# ML estimates for known or invented materials (not simulated directly)

We ran ML-r2SCAN meta-GGA on Gd2TaO3 in P-1 and found that its volume is 15.2 Å³ per atom.
When Ac5Ge3O in P6_3/mcm is calculated with ML-r2SCAN meta-GGA, the hydrostatic bulk modulus is 57 GPa.
We ran ML-r2SCAN+U on Ra2CoF6 in P-62c and found that its predicted gap slope with log volume is 0.68 eV.
When Ba3CaTiRh3O12 in P4/mmm is calculated with ML-r2SCAN meta-GGA, the bulk over shear modulus is 1.89.